{"formula": "monoclinic LuTaO4(11-1)/hexagonal CdSe(10-10) heterojunction", "xc": "ML-r2SCAN+rVV10 with HSE06 band edges", "valence band step from CdSe to LuTaO4 [eV]": -2.43}